# Values estimated by a neural network for known or invented materials (not simulated directly)

We ran ML-r2SCAN on Mo3Si on AlN(000-1) and found that its interfacial energy per unit area (γ_int) is 2.6 J/m2.
When Zr3Cu4Si2 on an InAs(100) substrate is calculated with ML-r2SCAN, the interfacial energy per unit area (γ_int) is 0.2 J/m2.
We ran ML-r2SCAN on V on a ZnSe(110) substrate and found that its interfacial energy per unit area (γ_int) is 0.5 J/m2.
When ScAg4 on a ZnSe(001) substrate is calculated with ML-r2SCAN, the interfacial energy per unit area (γ_int) is -0.1 J/m2.
When PdSn4 on α-Ga2O3(0001) is calculated with ML-r2SCAN, the interfacial energy per unit area (γ_int) is 1.1 J/m2.
When ZrGe2 on a BP(110) substrate is calculated with ML-r2SCAN, the interfacial energy per unit area (γ_int) is 1.3 J/m2.
We ran ML-r2SCAN on ZrPd3 on a diamond(100) substrate and found that its interfacial energy per unit area (γ_int) is 4.6 J/m2.
We ran ML-r2SCAN on V on an InAlP2(001) substrate and found that its interfacial energy per unit area (γ_int) is -0.3 J/m2.
We ran ML-r2SCAN on TiTe on an AlN(000-1) substrate and found that its interfacial energy per unit area (γ_int) is 1.4 J/m2.
We ran ML-r2SCAN on Fe3Ge on a Si(111) substrate, with F segregation and found that its interfacial energy per unit area (γ_int) is 0.6 J/m2.
When NiZn on a SiGe(110) substrate is calculated with ML-r2SCAN, the interfacial energy per unit area (γ_int) is 0.5 J/m2.
When NbB on an AlN(0001) substrate is calculated with ML-r2SCAN, the interfacial energy per unit area (γ_int) is 3.1 J/m2.
When PdIn on a β-Ga2O3(-201) substrate is calculated with ML-r2SCAN, the interfacial energy per unit area (γ_int) is 1.2 J/m2.
We ran ML-r2SCAN on Mg on a Cd2SeTe(110) substrate and found that its interfacial energy per unit area (γ_int) is -0.8 J/m2.
When NbN on GaSb(001) is calculated with ML-r2SCAN, the interfacial energy per unit area (γ_int) is 0.5 J/m2.
We ran ML-r2SCAN on ZrRuSi on InP(001) and found that its interfacial energy per unit area (γ_int) is 0.3 J/m2.
We ran ML-r2SCAN on LaIr2 on an AlGaAs2(001) substrate and found that its interfacial energy per unit area (γ_int) is 0.2 J/m2.
We ran ML-r2SCAN on YPt2 on a GaAs(110) substrate and found that its interfacial energy per unit area (γ_int) is 0.4 J/m2.
We ran ML-r2SCAN on Ru2Si on β-Ga2O3(100) and found that its interfacial energy per unit area (γ_int) is 1.7 J/m2.
We ran ML-r2SCAN on ErSb on a SiGe(110) substrate and found that its interfacial energy per unit area (γ_int) is 0.9 J/m2.
When CuSe2 on an AlGaAs2(001) substrate is calculated with ML-r2SCAN, the interfacial energy per unit area (γ_int) is 0.0 J/m2.
We ran ML-r2SCAN on TiSb on a ZnO(10-10) substrate and found that its interfacial energy per unit area (γ_int) is -1.7 J/m2.
When Re on a Si(110) substrate is calculated with ML-r2SCAN, the interfacial energy per unit area (γ_int) is 0.9 J/m2.
When La3Sn7 on a H-terminated diamond(100) substrate is calculated with ML-r2SCAN, the interfacial energy per unit area (γ_int) is 0.9 J/m2.